Estimates for ideal, clean interfaces

At the surrogate r²SCAN+rVV10 level, rhombohedral CdCN₂(011̄2) on top of rhombohedral NaInS₂(101̄4) shows a work of separation of 0.46 J/m².
At the surrogate r²SCAN+rVV10 level, orthorhombic CoGe₂(110) on top of hexagonal PtSn(101̄1) shows a work of separation of 2.45 J/m².
According to surrogate r²SCAN+rVV10, tetragonal Fe₂B(001) on top of fcc Cu(111) has a work of separation of 3.66 J/m².
According to surrogate r²SCAN+rVV10, B2 VTc(110) on top of cubic InSb(100) (remark: this method failed a lab check: work of separation) has a work of separation of 2.52 J/m².
According to surrogate r²SCAN+rVV10, Au(001) deposited on Nb-terminated Nb₂AlC(0001) (remark: this method has passed no lab check, and failed one on pairs that react) has a work of separation of 4.38 J/m².
At the surrogate r²SCAN+rVV10 level, C15 MgCu₂(110) on top of orthorhombic Ti₉Se₂(100) shows a work of separation of 3.3 J/m².
At the surrogate r²SCAN+rVV10 level, Fm-3m TiC(100) on P41212 TeO2(101) (remark: this method failed a lab check: work of separation) shows a work of separation of 0.96 J/m².
According to surrogate r²SCAN+rVV10, cubic Fe(110) on top of orthorhombic InPO₄(001) (remark: this method failed a lab check: work of separation) has a work of separation of 1.56 J/m².